| compound | symmetry | functional | ε∞ |
|---|---|---|---|
| Ca3AlCrF12 | I4/mcm | ML-HSE06 | 2.12 |
| Ba2LaNbN4 | Pmn21 | ML-HSE06 | 5.41 |